Neural-network predictions for possibly hypothetical materials.

When the (131) facet of SrPd<sub>2</sub>Ag (Cmcm, No. 63) is calculated with ML-RPBE, the RPBE-calculated hydrogen adsorption energy ΔE_H* is -0.36 eV.
We ran ML-BEEF-vdW, on RPBE's structures on the (103) facet of Sr<sub>8</sub>Sc<sub>4</sub>NiO<sub>15</sub> (P4mm, No. 99) and found that its OH adsorption energy (BEEF-vdW) is -0.75 eV.
We ran an ML model of the study of adsorption in HSE06+D4 (starting from r2SCAN's structures) on the (010) facet of Y<sub>3</sub>GaTe<sub>2</sub> (Immm, No. 71) and found that its H adsorption energy (HSE06+D4) is -0.49 eV.
When the (001) facet of KCo<sub>3</sub>Sn<sub>3</sub> (Pmmn, No. 59) is calculated with an ML model of the study of adsorption in HSE06 (starting from r2SCAN's structures), the hybrid-DFT (HSE06) adsorption energy for *H is -0.19 eV.
We ran an ML model of the study of adsorption in HSE06 (starting from r2SCAN's structures) on the (111) facet of CaLa<sub>4</sub>O<sub>6</sub> (Cmcm, No. 63) and found that its hybrid-DFT (HSE06) adsorption energy for *H is -0.90 eV.
When the (1-10) facet of La<sub>6</sub>CuW<sub>2</sub>O<sub>13</sub>N<sub>5</sub> (P-1, No. 2) is calculated with ML-RPBE, the RPBE-calculated sulfur adsorption energy ΔE_S* is -0.26 eV.
We ran ML-RPBE on the (100) facet of Mo<sub>5</sub>Si<sub>3</sub> (I4/mcm, No. 140) and found that its CO adsorption energy (RPBE) is -1.78 eV.
We ran ML-RPBE on the (001) surface of Y2Cr2SnSiS (P4/nmm) and found that its RPBE-calculated nitrogen adsorption energy ΔE_N* is 0.16 eV.
When the (110) facet of Y<sub>7</sub>S<sub>10</sub> (I-4, No. 82) is calculated with ML-RPBE, the RPBE-calculated nitrogen adsorption energy ΔE_N* is -0.61 eV.
When the (20-1) facet of BaSrSn<sub>2</sub>N (Cm, No. 8) is calculated with an ML model of the study of adsorption in HSE06 (starting from r2SCAN's structures), the E<sub>ads</sub> of H<sub>2</sub>O (HSE06) is -0.76 eV.
When the (010) surface of Ag2MgSnTe3S (Cm) is calculated with an ML model of the study of adsorption in HSE06+D4 (starting from r2SCAN+rVV10's structures), the C adsorption energy (HSE06+D4) is 4.68 eV.
We ran ML-RPBE on the (0001) facet of Al<sub>7</sub>Ge<sub>13</sub>Si<sub>4</sub>Po<sub>8</sub> (P3m1, No. 156) and found that its RPBE-calculated hydrogen adsorption energy ΔE_H* is -0.03 eV.
When the (0001) surface of Ba2Sr4Co6I3 (P-6m2) is calculated with ML-RPBE, the RPBE-calculated hydrogen adsorption energy ΔE_H* is -0.39 eV.
When the (10-10) facet of YAuPb (P-62m, No. 189) is calculated with ML-DFT (r2SCAN), the E<sub>ads</sub>(O) from r2SCAN is -2.20 eV.
We ran ML-RPBE on the (100) facet of V<sub>3</sub>Cr<sub>2</sub>Mn (P4/mmm, No. 123) and found that its RPBE-calculated hydrogen adsorption energy ΔE_H* is -0.67 eV.
When the (114) facet of ordered LiMg<sub>0.5</sub>Cd<sub>0.5</sub>P (P-4m2, No. 115) is calculated with ML-DFT (r2SCAN), the E<sub>ads</sub>(O) from r2SCAN is 0.14 eV.
When the (100) facet of AuTlSb (Pna2<sub>1</sub>, No. 33) is calculated with ML-BEEF-vdW, on RPBE's structures, the CO adsorption energy (BEEF-vdW) is -0.12 eV.
When the (11-20) facet of MgPbO<sub>3</sub> (R-3, No. 148) is calculated with ML-RPBE, the RPBE-calculated hydrogen adsorption energy ΔE_H* is -1.52 eV.
When the (10-11) facet of V<sub>3</sub>Nb<sub>3</sub>In<sub>2</sub> (R32, No. 155) is calculated with ML-DFT (r2SCAN), the E<sub>ads</sub>(O) from r2SCAN is -2.79 eV.
We ran ML-RPBE on the (111) facet of FeSbAl<sub>2</sub> (P4/mmm, No. 123) and found that its RPBE-calculated fluorine adsorption energy ΔE_F* is -1.05 eV.
We ran ML-RPBE on the (100) facet of Hf<sub>3</sub>PdAs<sub>7</sub> (Pnma, No. 62) and found that its RPBE-calculated nitrogen adsorption energy ΔE_N* is -0.03 eV.
When the (111) facet of Ba<sub>2</sub>RuH<sub>6</sub> (Fm-3m, No. 225) is calculated with ML-RPBE, the CO adsorption energy (RPBE) is -0.80 eV.
When the (111) surface of Hf2CuGe2 (P4/mbm) is calculated with an ML model of the study of adsorption in HSE06 (starting from r2SCAN's structures), the hybrid-DFT (HSE06) adsorption energy for *H is -0.93 eV.
We ran ML-DFT (r2SCAN) on the (10-10) surface of Mg2NiAl3 (P63/mmc) and found that its E<sub>ads</sub>(H) from r2SCAN is -0.37 eV.
We ran ML-RPBE on the (115) facet of MnCo<sub>2</sub>Ni<sub>2</sub> (P-4m2, No. 115) and found that its RPBE-calculated carbon adsorption energy ΔE_C* is 2.06 eV.
We ran ML-RPBE on the (20-21) surface of Nb3Te4 (P63/m) and found that its RPBE-calculated hydrogen adsorption energy ΔE_H* is -0.62 eV.
We ran ML-DFT (r2SCAN) on the (110) surface of LaTa2Ru2 (I4/mmm) and found that its E<sub>ads</sub>(C) from r2SCAN is 1.07 eV.
When the (112) facet of Ti<sub>5</sub>SnSb<sub>2</sub> (I4/mcm, No. 140) is calculated with ML-RPBE, the RPBE-calculated oxygen adsorption energy ΔE_O* is -3.02 eV.
We ran ML-RPBE on the (201) facet of InSb<sub>2</sub>Se (P4/mmm, No. 123) and found that its RPBE-calculated nitrogen adsorption energy ΔE_N* is 1.54 eV.
We ran an ML model of the study of adsorption in HSE06 (starting from r2SCAN+rVV10's structures) on the (02-21) facet of Bi<sub>2</sub>SiSe<sub>4</sub> (R-3m, No. 166) and found that its hybrid-DFT (HSE06) adsorption energy for *O is 0.84 eV.
When the (010) facet of Ag<sub>2</sub>CdSnSe<sub>3</sub>S (Cm, No. 8) is calculated with ML-RPBE, the RPBE-calculated hydrogen adsorption energy ΔE_H* is 0.58 eV.
We ran an ML model of the study of adsorption in HSE06+D4 (starting from r2SCAN+rVV10's structures) on the (10-11) surface of Co2NiSi3 (P-3m1) and found that its H adsorption energy (HSE06+D4) is -0.40 eV.